trigonal Ni2Cu7 (P-31m, #162) by ML-r2SCAN meta-GGA => plasma frequency 6.20 eV
tetragonal FePd4Pt5 (I4/mmm, #139) by ML-r2SCAN meta-GGA => plasma frequency 5.83 eV